ML-r2SCAN with hybrid band edges gives Ti0.7Nb0.3O2.15 deposited on gallium nitride (remark: a learned potential made the glass; this method failed a lab check) an electron barrier of 0.68 eV.
ML-r2SCAN with hybrid band edges gives Sc0.7Zn0.3O1.35 deposited on ML tungsten diselenide (remark: a learned potential made the glass; this method failed a lab check) an electron barrier of 1.70 eV.